ML estimates for possibly hypothetical materials

compound; symmetry; theory; remark; result
AlAsSb (Sb content 31.25%)/In0.375Al0.625As0.6875P0.3125 interface (substrate: GaAs0.9375P0.0625(001)); -; ML-HSE06+SOC; this method failed a lab check; valence band offset ΔE_v (positive if lower in In0.375Al0.625As0.6875P0.3125) 0.43 eV
TeO_x-inserted amorphous SiO2/HfO2; -; ML-DFT (r2SCAN); "a learned potential made the glass; this method failed a lab check; the HfO2 is largely crystalline"; threshold voltage shift -0.913 V
triclinic C12H32Se2Sn4; P-1; ML-r²SCAN+rVV10; -; m_h* 5.4 mₑ
tetragonal FeCo12Ge3; P4/mmm; ML-DFT (r2SCAN); -; bulk modulus B_0 193 GPa
In0.5625Al0.4375As0.5P0.5/InAlSb (In content 12.5%) interface (substrate: GaSb(001)); -; ML-HSE06+SOC; this method failed a lab check; valence band offset ΔE_v (positive if lower in In0.125Al0.875Sb) -0.51 eV
tetragonal Y8Te3PS3; I4/mmm; ML-DFT (r2SCAN); -; plasma frequency ω_p 2.82 eV
Pm-3m NiAl(110) on Pnma GdGaO3(001); -; ML-r²SCAN+rVV10 with HSE06 band edges; "this method failed a lab check; 4f levels left out"; Φ_Bn 2.13 eV
amorphous Nb67Ca33 oxynitride with 50% N; -; ML-DFT (r2SCAN); a learned potential made the glass; static k value 24.1
K4BaGe3O9; C2; ML-DFT (r2SCAN); -; bulk modulus B_0 48.8 GPa
tetragonal LaFe2SnP; P4/nmm; ML-hybrid DFT (HSE06); -; estimated energy band gap 0.00 eV
orthorhombic BeGaAcO4; I212121; ML-DFT (r2SCAN); -; average lattice thermal conductivity κ_L at 300 K without isotope scattering (Boltzmann transport equation, r2SCAN) 3.7 W/(m K)
hexagonal Li25LaBi9; P63/mcm; ML-r²SCAN+rVV10; -; bulk modulus B_0 29.4 GPa